Output of a DFT surrogate for possibly hypothetical materials.

We ran ML-r2SCAN+rVV10 on SrHfO<sub>3</sub> (001) [Pnma] on top of BeTe (110) [F-43m] (remark: this method failed a lab check) and found that its work of separation is 1.72 J/m². We ran ML-r2SCAN+rVV10 on AgInS<sub>2</sub> (101) [I-42d] on top of Si (100) [Fd-3m], lattice match 3 (remark: this method failed a lab check) and found that its work of separation is 1.57 J/m². We ran ML-r2SCAN+rVV10 on ZrGe (010) [Pnma] on top of TiTe<sub>2</sub> (0001) [P-3m1], lattice match 2 (remark: this method failed a lab check) and found that its work of separation is 0.98 J/m². We ran ML-r2SCAN+rVV10 on K (110) [Im-3m] on top of Cu<sub>3</sub>Al (100) [Pmmn] (remark: this method failed a lab check) and found that its work of separation is 1.05 J/m². We ran ML-r2SCAN+rVV10 on SnO (001) [P4/nmm] on top of Bi<sub>2</sub>GeTe<sub>4</sub> (0001) [R-3m] (remark: this method failed a lab check) and found that its work of separation is 0.28 J/m². When LaS (100) [Fm-3m] on top of NaMgAs (001) [P4/nmm] is calculated with ML-r2SCAN+rVV10 (remark: this method failed a lab check), the work of separation is 0.58 J/m². When P6/mmm YbSi2(11-20) on P41212 MgAs4(100) is calculated with ML-r2SCAN+rVV10 (remark: this method failed a lab check), the work of separation is 0.89 J/m². When Fm-3m Ag(110) on R-3m MoB2(10-11) is calculated with ML-r2SCAN+rVV10 (remark: this method failed a lab check), the work of separation is 2.56 J/m². We ran ML-r2SCAN+rVV10 on Fm-3m Pd(111) on P-3m1 SnSe2(0001) (remark: this method failed a lab check) and found that its work of separation is 1.77 J/m². We ran ML-r2SCAN+rVV10 on SiC<sub>2</sub>N<sub>4</sub> (111) [Pn-3m] on top of GeO<sub>2</sub> (10-10) [P3<sub>1</sub>21] (remark: this method failed a lab check) and found that its work of separation is 1.60 J/m². We ran ML-r2SCAN+rVV10 on CuGaS<sub>2</sub> (110) [I-42d] on top of BaO (100) [Fm-3m], lattice match 2 (remark: this method failed a lab check) and found that its work of separation is 0.69 J/m². When I41/amd ThCl4(001) on P63/mmc BN(0001) is calculated with ML-r2SCAN+rVV10 (remark: this method failed a lab check), the work of separation is 0.20 J/m². When PtCoO<sub>2</sub> (01-12) [R-3m] on top of Sb (0001) [R-3m] is calculated with ML-r2SCAN+rVV10 (remark: this method failed a lab check), the work of separation is 0.99 J/m². When P4/mbm Nb3B2(100) on Im-3m Fe(110), fit 2 is calculated with ML-r2SCAN+rVV10 (remark: this method failed a lab check), the work of separation is 4.51 J/m². When Imm2 Cu2SnTe3(010) on Pna21 BeSiN2(010) is calculated with ML-r2SCAN+rVV10 (remark: this method failed a lab check), the work of separation is 0.58 J/m². We ran ML-r2SCAN+rVV10 on Ta<sub>2</sub>Si (101) [I4/mcm] on top of MgB<sub>2</sub> (0001) [P6/mmm], lattice match 3 (remark: this method failed a lab check) and found that its work of separation is 5.13 J/m². We ran ML-r2SCAN+rVV10 on LaS (100) [Fm-3m] on top of V<sub>2</sub>B<sub>3</sub> (010) [Cmcm] (remark: this method failed a lab check) and found that its work of separation is 2.16 J/m². We ran ML-r2SCAN+rVV10 on ZrS<sub>2</sub> (0001) [P-3m1] on top of Si (110) [Fd-3m] (remark: this method failed a lab check) and found that its work of separation is 0.74 J/m². We ran ML-r2SCAN+rVV10 on Ti<sub>2</sub>N (111) [P4<sub>2</sub>/mnm] on top of XeF<sub>3</sub> (10-1) [P2<sub>1</sub>/c] (remark: this method failed a lab check) and found that its work of separation is 6.61 J/m². We ran ML-r2SCAN+rVV10 on InTe (111) [Fm-3m] on top of TbHg (111) [Pm-3m] (remark: this method failed a lab check) and found that its work of separation is 2.26 J/m². When RuAl (111) [Pm-3m] on top of PbTiO<sub>3</sub> (100) [P4mm] is calculated with ML-r2SCAN+rVV10 (remark: this method failed a lab check), the work of separation is 2.32 J/m². When PtS (101) [P4<sub>2</sub>/mmc] on top of Bi<sub>4</sub>Si<sub>3</sub>O<sub>12</sub> (110) [I-43d] is calculated with ML-r2SCAN+rVV10 (remark: this method failed a lab check), the work of separation is 0.72 J/m². We ran ML-r2SCAN+rVV10 on NbRuSb (110) [F-43m] on top of ZnS (110) [F-43m] (remark: this method failed a lab check) and found that its work of separation is 1.35 J/m². We ran ML-r2SCAN+rVV10 on MgPd (100) [Pm-3m] on top of Ge<sub>2</sub>Sb<sub>2</sub>Te<sub>5</sub> (0001) [P-3m1] (remark: this method failed a lab check) and found that its work of separation is 1.52 J/m². When P42/mnm SnO2(101) on I4/mcm TiSb2(112) is calculated with ML-r2SCAN+rVV10 (remark: this method failed a lab check), the work of separation is 2.04 J/m². We ran ML-r2SCAN+rVV10 on LiI (100) [Fm-3m] on top of DyCoBi (110) [F-43m] (remark: this method failed a lab check) and found that its work of separation is 0.71 J/m². When SnSe (010) [Cmcm] on top of MoTe<sub>2</sub> (0001) [P6<sub>3</sub>/mmc], lattice match 2 is calculated with ML-r2SCAN+rVV10 (remark: this method failed a lab check), the work of separation is 0.37 J/m². When Mn<sub>2</sub>Au (001) [I4/mmm] on top of ZnTe (100) [F-43m] is calculated with ML-r2SCAN+rVV10 (remark: this method failed a lab check), the work of separation is 1.51 J/m². We ran ML-r2SCAN+rVV10 on YGe (001) [Cmcm] on top of YPd<sub>3</sub> (110) [Pm-3m] (remark: this method failed a lab check) and found that its work of separation is 3.17 J/m². When Fm-3m NaF(100) on F-43m AlP(111)A is calculated with ML-r2SCAN+rVV10 (remark: this method failed a lab check), the work of separation is 0.85 J/m². We ran ML-r2SCAN+rVV10 on Ti<sub>3</sub>Al (0001) [P6<sub>3</sub>/mmc] on top of Ca<sub>3</sub>VN<sub>3</sub> (001) [Cmcm] (remark: this method failed a lab check) and found that its work of separation is 2.66 J/m². When ZrTe<sub>3</sub> (001) [P2<sub>1</sub>/m] on top of ZrIr<sub>3</sub> (100) [Pm-3m] is calculated with ML-r2SCAN+rVV10 (remark: this method failed a lab check), the work of separation is 2.34 J/m².